Machine-learning estimates, not calculations

At the ML-predicted HSE06 level, In on C's site next to interstitial Ni in 3C-SiC (F-43m) shows a binding energy Eb ((In(C)–Ni(i)) (q = +2) formed from In(C) (q = +1) + Ni(i) (q = +1), positive = bound) of 0.6 eV.
At the surrogate HSE06 level, interstitial Si next to interstitial Si in diamond cubic Si (Fd-3m) shows a binding energy Eb (Fermi level at the valence band maximum, positive = bound) of 1.39 eV.
According to surrogate HSE06, Ca on Zr's site next to interstitial vanadium (V, which isn't a vacancy) in monoclinic ZrO2 (P21/c) has a binding energy Eb (neutral defects, positive = bound) of 6.03 eV.
According to surrogate HSE06, Sc on Al's site next to interstitial vanadium (V, which isn't a vacancy) in theta-Al2O3 (C2/m) has a binding energy Eb ((Sc(Al)–vanadium(i)) (q = 0) formed from Sc(Al) (q = 0) + vanadium(i) (q = 0), positive = bound) of 0.51 eV.
At the estimated HSE06 level, Nb on Ti's site next to W on Ti's site in rutile TiO2 (P42/mnm) shows a binding energy Eb (neutral defects, positive = bound) of 0.03 eV.
According to ML-HSE06, the (P(C) + Cu(i)) complex in cubic diamond (C) has a binding energy Eb ((P(C)–Cu(i)) (q = +1) formed from P(C) (q = +1) + Cu(i) (q = 0), positive = bound) of 0.18 eV.
At the ML-estimated HSE06 level, Al on Ga's site next to Ga on As's site in zinc-blende GaAs (F-43m) shows a binding energy Eb ((Al(Ga)–Ga(As)) (q = 0) formed from Al(Ga) (q = 0) + Ga(As) (q = 0), positive = bound) of 0.23 eV.
According to estimated HSE06, the (F(O) + Zr(i)) complex in HfZrO4 (Pc, monoclinic) (an ordered alloy) has a binding energy Eb ((F(O)–Zr(i)) (q = +3) formed from F(O) (q = +1) + Zr(i) (q = +2), positive = bound) of -0.23 eV.